amorphous Al0.43B0.31Mg0.26O1.031N0.226 was studied in ML-r2SCAN+rVV10 (remark: a learned potential made the glass), where its volumetric mass density equals 2.75 g cm⁻³. Within ML-r2SCAN+rVV10, amorphous (ZrO2)0.497(TiO2)0.32(Ta2O5)0.142(Nb2O5)0.041 (remark: a learned potential made the glass) is found to have a volumetric mass density of 5.73 g cm⁻³. amorphous Nb54Si46 oxynitride with 42% N was studied in ML-r2SCAN+rVV10 (remark: a learned potential made the glass), where its volumetric mass density equals 4.15 g cm⁻³. amorphous (ZnO)0.582(SnO2)0.36(Al2O3)0.058 was studied in ML-r2SCAN+rVV10 (remark: a learned potential made the glass), where its volumetric mass density equals 5.82 g cm⁻³. Within ML-r2SCAN+rVV10, amorphous (MgO)0.8(WO3)0.14(SiO2)0.06 (remark: a learned potential made the glass) is found to have a volumetric mass density of 4.07 g cm⁻³. amorphous Si0.76Zr0.24O0.839N0.774 was studied in ML-r2SCAN+rVV10 (remark: a learned potential made the glass), where its volumetric mass density equals 3.45 g cm⁻³. Within ML-r2SCAN+rVV10, amorphous Ge15As24Te61 (remark: a learned potential made the glass) is found to have a volumetric mass density of 5.33 g cm⁻³. amorphous (GeO2)0.905(Ga2O3)0.053(SnO2)0.042 was studied in ML-r2SCAN+rVV10 (remark: a learned potential made the glass), where its volumetric mass density equals 3.81 g cm⁻³. Within ML-r2SCAN+rVV10, amorphous (HfO2)0.611(SiO2)0.207(ZrO2)0.145(Al2O3)0.036 (remark: a learned potential made the glass) is found to have a volumetric mass density of 7.10 g cm⁻³. Within ML-r2SCAN+rVV10, amorphous (HfO2)0.642(TiO2)0.289(Nb2O5)0.07 (remark: a learned potential made the glass) is found to have a volumetric mass density of 7.41 g cm⁻³. Within ML-r2SCAN+rVV10, amorphous Ga4Se47S49 (remark: a learned potential made the glass) is found to have a volumetric mass density of 3.18 g cm⁻³. amorphous Si79La21 oxide was studied in ML-r2SCAN+rVV10 (remark: a learned potential made the glass), where its volumetric mass density equals 3.23 g cm⁻³. Within ML-r2SCAN+rVV10, amorphous La4Ge34Se62 (remark: a learned potential made the glass) is found to have a volumetric mass density of 4.36 g cm⁻³. amorphous (HfO2)0.9(BaO)0.1 was studied in ML-r2SCAN+rVV10 (remark: a learned potential made the glass), where its volumetric mass density equals 8.93 g cm⁻³. Within ML-r2SCAN+rVV10, amorphous Ge29As10Se61 (remark: a learned potential made the glass) is found to have a volumetric mass density of 4.27 g cm⁻³. amorphous K47Hf31Ca22 oxide was studied in ML-r2SCAN+rVV10 (remark: a learned potential made the glass), where its volumetric mass density equals 5.00 g cm⁻³. amorphous Ge42Si32Se26 was studied in ML-r2SCAN+rVV10 (remark: a learned potential made the glass), where its volumetric mass density equals 4.22 g cm⁻³. amorphous N55Si45 oxynitride with 23% N was studied in ML-r2SCAN+rVV10 (remark: a learned potential made the glass), where its volumetric mass density equals 3.01 g cm⁻³. Within ML-r2SCAN+rVV10, amorphous Ge13Sb26Se11S50 (remark: a learned potential made the glass) is found to have a volumetric mass density of 3.83 g cm⁻³. Within ML-r2SCAN+rVV10, amorphous Ag50Ge6Te20Se24 (remark: a learned potential made the glass) is found to have a volumetric mass density of 7.16 g cm⁻³. Within ML-r2SCAN+rVV10, amorphous (SnO2)0.758(La2O3)0.174(Ga2O3)0.068 (remark: a learned potential made the glass) is found to have a volumetric mass density of 6.33 g cm⁻³. amorphous Mo33W8B44N15 was studied in ML-r²SCAN (remark: a learned potential made the glass), where its volumetric mass density equals 8.50 g cm⁻³. amorphous W34Ta12Si54 was studied in ML-r²SCAN (remark: a learned potential made the glass), where its volumetric mass density equals 11.24 g cm⁻³. Within ML-r2SCAN+rVV10, amorphous Si53Al36Hf11 oxynitride with 19% N (remark: a learned potential made the glass) is found to have a volumetric mass density of 3.56 g cm⁻³. amorphous (Y2O3)0.83(Al2O3)0.11(Nb2O5)0.06 was studied in ML-r2SCAN+rVV10 (remark: a learned potential made the glass), where its volumetric mass density equals 5.00 g cm⁻³. amorphous Al75Ta13La12 oxide was studied in ML-r2SCAN+rVV10 (remark: a learned potential made the glass), where its volumetric mass density equals 4.58 g cm⁻³. amorphous Sn50As28Si22 oxide was studied in ML-r2SCAN+rVV10 (remark: a learned potential made the glass), where its volumetric mass density equals 4.82 g cm⁻³. Within ML-r2SCAN+rVV10, amorphous YO0.18N0.88 (remark: a learned potential made the glass) is found to have a volumetric mass density of 5.03 g cm⁻³. amorphous In63Hf24Sn7Nb6 oxide was studied in ML-r2SCAN+rVV10 (remark: a learned potential made the glass), where its volumetric mass density equals 7.37 g cm⁻³. amorphous Ni67Cu33 was studied in ML-r²SCAN (remark: a learned potential made the glass), where its volumetric mass density equals 9.07 g cm⁻³. amorphous Te59Sn41 oxide was studied in ML-r2SCAN+rVV10 (remark: a learned potential made the glass), where its volumetric mass density equals 5.79 g cm⁻³. Within ML-r2SCAN+rVV10, amorphous Mg37In30W20Sn13 oxide (remark: a learned potential made the glass) is found to have a volumetric mass density of 5.97 g cm⁻³.